These calculated values have been blurred a little, so none is exact.

We consider nickel containing dissolved magnesium at 600 kelvin, for which the approximate r2SCAN E_seg,min is about -0.91 eV.
With exchange and correlation described by approximate r2SCAN, the E_seg,min for Tc in Ni at 650 K is -0.42 eV.
The approximate r2SCAN E_seg,min for tungsten containing dissolved calcium at 700 kelvin is about -2.11 eV.
System: aluminum containing dissolved nickel at 500 kelvin; functional: approximate r2SCAN; E_seg,min: -1.3 eV.
[approximate r2SCAN] The E_seg,min for Ca in Cu at 550 K is -1.5 eV.
In the case of gold containing dissolved titanium at 750 kelvin, the E_seg,min from approximate r2SCAN is 0.00 eV.
The E_seg,min that approximate r2SCAN assigns to silver containing dissolved tin at 500 kelvin is about -0.44 eV.
Approximate r2SCAN | tungsten containing dissolved aluminum at 400 kelvin | E_seg,min | about -1.07 eV
Going by approximate r2SCAN, the E_seg,min for platinum containing dissolved carbon at 700 kelvin should be about -0.97 eV.
Question: For molybdenum containing dissolved chlorine at 500 kelvin, what is the E_seg,min in approximate r2SCAN? Answer: -3.3 eV.
At the approximate r2SCAN level, the E_seg,min for gold containing dissolved cadmium at 850 kelvin is about 0.04 eV.
For palladium containing dissolved nitrogen at 800 kelvin, we find the approximate r2SCAN E_seg,min to be -0.53 eV.
Entry for Co in Rh at 500 K: approximate r2SCAN E_seg,min = -0.4 eV.
The E_seg,min for Ag in Au at 600 K, according to approximate r2SCAN, is -0.04 eV.
With approximate r2SCAN, the E_seg,min for copper containing dissolved cadmium at 700 kelvin is about -0.46 eV.
Turning to gold containing dissolved fluorine at 600 kelvin, the approximate r2SCAN E_seg,min amounts to -0.38 eV.
